Output of a DFT surrogate for real and hypothetical materials (not first-principles results)

Calculations on SiO2(001) (I-42d) with a tetragonal LaOBr(001) overlayer with ML-r2SCAN+rVV10 with HSE06 band edges yield a VBM of LaOBr relative to SiO2 of 1.9 eV.
With ML-r2SCAN+rVV10 with HSE06 band edges, we obtain for I-42m Cu2WS4(001) on R-3m BaSiF6(11-20) a VBM of Cu2WS4 relative to BaSiF6 of 4.0 eV.
With ML-r2SCAN+rVV10 with HSE06 band edges, we obtain for rhombohedral Bi2Te3(0001) with a wurtzite-stannite Cu2MgSiSe4(110) overlayer a VBM of Cu2MgSiSe4 relative to Bi2Te3 of 0.1 eV.
With ML-r2SCAN+rVV10 with HSE06 band edges, we obtain for orthorhombic Ag3PSe4(010) with a trigonal Sm2O2S(0001) overlayer (remark: 4f levels left out) a VBM of Sm2O2S relative to Ag3PSe4 of -0.6 eV.
Calculations on cubic IrP3(100) with a monoclinic BiO2(100) overlayer with ML-r2SCAN+rVV10 with HSE06 band edges yield a VBM of BiO2 relative to IrP3 of -2.0 eV.
With ML-r2SCAN+rVV10 with HSE06 band edges, we obtain for Pm-3m BaZrO3(110) on I4mm Pb2ZrTiO6(110) [perovskite (100)] a VBM of BaZrO3 relative to Pb2ZrTiO6 of -0.9 eV.
Calculations on rhombohedral Bi2Se3(0001) with a cubic KBr(100) overlayer with ML-r2SCAN+rVV10 with HSE06 band edges yield a VBM of KBr relative to Bi2Se3 of -0.9 eV.
Calculations on rhombohedral Al2O3(0001) with a monoclinic ZrSe3(001) overlayer with ML-r2SCAN+rVV10 with HSE06 band edges yield a VBM of ZrSe3 relative to Al2O3 of 1.2 eV.
Calculations on monoclinic Ga2O3(100) with a zircon-type HfSiO4(101) overlayer with ML-r2SCAN+rVV10 with HSE06 band edges yield a VBM of HfSiO4 relative to Ga2O3 of 0.3 eV.
With ML-r2SCAN+rVV10 with HSE06 band edges, we obtain for C2/c BiVO4(110) on I4/mmm SrO2(001) a VBM of BiVO4 relative to SrO2 of -0.4 eV.
Calculations on rhombohedral NaLuS2(10-14) with a trigonal SnS2(0001) overlayer with ML-r2SCAN+rVV10 with HSE06 band edges yield a VBM of SnS2 relative to NaLuS2 of -1.5 eV.
Calculations on orthorhombic PbZrO3(001) with a cubic NaCl(100) overlayer with ML-r2SCAN+rVV10 with HSE06 band edges yield a VBM of NaCl relative to PbZrO3 of -1.1 eV.
With ML-r2SCAN+rVV10 with HSE06 band edges, we obtain for tetragonal Cu2ZnSnSe4(100) with a cubic ZnSe2(100) overlayer a VBM of ZnSe2 relative to Cu2ZnSnSe4 of 0.0 eV.
Calculations on cubic ZnS(110) with a tetragonal AlGaAs2(112) [zincblende (110)] overlayer with ML-r2SCAN+rVV10 with HSE06 band edges yield a VBM of AlGaAs2 relative to ZnS of 1.5 eV.
Calculations on R-3c InF3(01-12) on Fm-3m CsF(100) with ML-r2SCAN+rVV10 with HSE06 band edges yield a VBM of InF3 relative to CsF of -4.3 eV.
Calculations on wurtz-kesterite Ag2ZnSiS4(010) with a PbFCl-type NdSF(001) overlayer with ML-r2SCAN+rVV10 with HSE06 band edges (remark: 4f levels left out) yield a VBM of NdSF relative to Ag2ZnSiS4 of -0.5 eV.
With ML-r2SCAN+rVV10 with HSE06 band edges, we obtain for tetragonal Hg2GeSe4(001) with a benitoite-type BaTiSi3O9(0001) overlayer a VBM of BaTiSi3O9 relative to Hg2GeSe4 of -2.0 eV.
With ML-r2SCAN+rVV10 with HSE06 band edges, we obtain for F-43m BeS(111)B on F-43m InP(110) a VBM of BeS relative to InP of -1.1 eV.
Calculations on triclinic Ca2V2O7(101) with a cubic RuSi(100) overlayer with ML-r2SCAN+rVV10 with HSE06 band edges yield a VBM of RuSi relative to Ca2V2O7 of 3.4 eV.
Calculations on SiO2(001) (P43212) with an orthorhombic Ag3PS4(100) overlayer with ML-r2SCAN+rVV10 with HSE06 band edges yield a VBM of Ag3PS4 relative to SiO2 of 3.0 eV.
Calculations on orthorhombic Zn2SnO4(001) [spinel (100)] with a hexagonal BN(0001) overlayer with ML-r2SCAN+rVV10 with HSE06 band edges yield a VBM of BN relative to Zn2SnO4 of -0.1 eV.
With ML-r2SCAN+rVV10 with HSE06 band edges, we obtain for ferroelectric orthorhombic HfO2(100) with a trigonal BaMg2Bi2(0001) overlayer a VBM of BaMg2Bi2 relative to HfO2 of 5.1 eV.
With ML-r2SCAN+rVV10 with HSE06 band edges, we obtain for tetragonal AlGaAs2(100) [zincblende (110)] with a trigonal MgAl2C2(10-11) overlayer, lattice match 2 a VBM of MgAl2C2 relative to AlGaAs2 of 0.2 eV.
With ML-r2SCAN+rVV10 with HSE06 band edges, we obtain for tetragonal BiOF(001) with a cubic SnTe(100) overlayer a VBM of SnTe relative to BiOF of 3.9 eV.
Calculations on Cmc21 Si2N2O(100) on Fm-3m Mg2Ge(110) with ML-r2SCAN+rVV10 with HSE06 band edges yield a VBM of Si2N2O relative to Mg2Ge of -3.2 eV.
Calculations on Pna21 ZnGeN2(010) on Pm-3m CsPbF3(110) with ML-r2SCAN+rVV10 with HSE06 band edges yield a VBM of ZnGeN2 relative to CsPbF3 of -0.9 eV.
Calculations on trigonal HfS2(0001) with a monoclinic ZrS3(001) overlayer with ML-r2SCAN+rVV10 with HSE06 band edges yield a VBM of ZrS3 relative to HfS2 of 0.1 eV.
Calculations on tetragonal Ca3BN3(110) with an antifluorite K2Te(111) overlayer with ML-r2SCAN+rVV10 with HSE06 band edges yield a VBM of K2Te relative to Ca3BN3 of -1.7 eV.
Calculations on rhombohedral RbLaO2(0001) with a cubic LiCl(100) overlayer, lattice match 2 with ML-r2SCAN+rVV10 with HSE06 band edges yield a VBM of LiCl relative to RbLaO2 of -5.5 eV.
Calculations on tetragonal CuInSe2(101) with a trigonal PtS2(0001) overlayer with ML-r2SCAN+rVV10 with HSE06 band edges yield a VBM of PtS2 relative to CuInSe2 of -0.1 eV.
Calculations on tetragonal Cu2CdSnS4(001) with a rhombohedral BiI3(01-12) overlayer with ML-r2SCAN+rVV10 with HSE06 band edges yield a VBM of BiI3 relative to Cu2CdSnS4 of -1.5 eV.
Calculations on Fm-3m PbSe(100) on R3m MoS2(0001) with ML-r2SCAN+rVV10 with HSE06 band edges yield a VBM of PbSe relative to MoS2 of 1.0 eV.